Lu2Mg2O5 in Cmcm / ML-r2SCAN meta-GGA / effective mass of holes 1.8 m_e